Estimates, from a fitted model

In what follows, the ML-estimated heat of formation of cubic NaH0.89F0.11 (space group #225) is taken as -0.40 eV per atom.

We take the ML-estimated thermal conductivity λ of magnesium germanium arsenide (MgGeAs2) to be 21 W/(m K).

Students should remember that Hf3CSe3 has an ML-estimated formation enthalpy of -1.27 eV per atom.

In what follows, the ML-estimated modulus of elasticity of Ni0.8Au0.2 is taken as 190 GPa.

Update: rhombohedral SiMo6S8 (#148) ML-estimated lattice constant c is 12.6 Å.

Bear in mind that potassium metatitanate (K2TiO3) has an ML-estimated highest phonon frequency of 790 cm⁻¹.

monoclinic Cu0.2Ag1.8AsS2 (space group #7) shows an ML-estimated band gap of around 1.5 eV.

For RuZnSr2O6: ML-estimated Debye temperature ≈ 367 kelvin